Machine-learning estimates, not calculations

When tungsten on the hafnium site beside a Si_O substitution in baddeleyite-type HfO2 is calculated with ML-predicted HSE06 (remark: shallow levels aren't counted), the transition level for -1/-2 relative to the VBM is 4.51 eV.